Within ML-r²SCAN, CuMoS$_2$ (P-1) is found to have a frequency of the most intense IR-active phonon of 345 cm⁻¹.

Within ML-r2SCAN+U and HSE06, Cs2UF6 (P-62m, hexagonal) is found to have a frequency of the most intense IR-active phonon of 277 cm⁻¹.

K$_4$BaSrF$_8$ (Pbam) was studied in ML-r²SCAN, where its frequency of the most intense IR-active phonon equals 201 cm⁻¹.

LuMn(SeO$_3$)$_2$Cl (C2) was studied in ML-r2SCAN+U and HSE06, where its frequency of the most intense IR-active phonon equals 688 cm⁻¹.